{"compound": "triclinic Si16H19N2Sb", "space_group": "#2", "method": "ML-r²SCAN+rVV10", "electron DOS effective mass [m_e]": 2.45}
{"compound": "rhombohedral Na2SrMnCl6", "space_group": "#146", "method": "ML-r²SCAN+U+rVV10", "electron DOS effective mass [m_e]": 12.9}